# Predictions of a model fitted to DFT

Compound  Space group  Functional  Conduction band spin splitting parameter α_c [eV Å]
Cs2CoAgSb3  P-1  ML-r2SCAN with spin–orbit coupling  0.0000
monoclinic CsNaZnCl₄  P2₁/m  ML-r2SCAN with spin–orbit coupling  0.0000
monoclinic K₄Mg₃F₁₀  Pc  ML-r2SCAN with spin–orbit coupling  0.0551
NiOF4  P21/c  ML-r2SCAN with spin–orbit coupling  0.0000
rhombohedral Ba₂PdSe  R3̄m  ML-r2SCAN with spin–orbit coupling  0.0000
triclinic C₆H₈Na₂O₁₁S₂  P1̄  ML-r2SCAN with spin–orbit coupling  0.0000
triclinic C₂₆H₃₇ClO₆SSi  P1  ML-r2SCAN with spin–orbit coupling  0.0516
monoclinic C₂₄H₂₈EuLiN₈S₄  C2  ML-r2SCAN with spin–orbit coupling  0.0733
monoclinic Fr₃Sc₂RhO₆  C2/m  ML-r2SCAN with spin–orbit coupling  0.0000
Cs2NiP2  Cmcm  ML-r2SCAN with spin–orbit coupling  0.0000
ScOCl  Pmmn  ML-r2SCAN with spin–orbit coupling  0.0000
rhombohedral MgPtCl₆  R3̄  ML-r2SCAN with spin–orbit coupling  0.0000
orthorhombic NaTaNb₁₂O₃₃  Amm2  ML-r2SCAN with spin–orbit coupling  0.0631
triclinic Rb₄CeSm₂S₆O  P1  ML-r2SCAN with spin–orbit coupling  0.0608
orthorhombic SnTaO₃N  Amm2  ML-r2SCAN with spin–orbit coupling  0.1200
triclinic B₇H₈Cl₂O₃  P1̄  ML-r2SCAN with spin–orbit coupling  0.0000
monoclinic C₆H₅Cl₂RbO₄S  P2₁/c  ML-r2SCAN with spin–orbit coupling  0.0000
monoclinic Zr₃Al₂Zn₂I₂Br₁₂  Pm  ML-r2SCAN with spin–orbit coupling  0.0962
monoclinic Cu₃SnO₅  P2₁  ML-r2SCAN with spin–orbit coupling  0.0713
monoclinic Tl₃AgCr₄O₁₄  C2/c  ML-r2SCAN with spin–orbit coupling  0.0000
orthorhombic Sr₂PH  Pmn2₁  ML-r2SCAN with spin–orbit coupling  0.0737
orthorhombic K₃PtHS₂O₆Br₂  Cmc2₁  ML-r2SCAN with spin–orbit coupling  0.0875
tetragonal Rb₂HfO₂F₂  I4/mmm  ML-r2SCAN with spin–orbit coupling  0.0000
monoclinic K₂RbF₁₅  C2/c  ML-r2SCAN with spin–orbit coupling  0.0000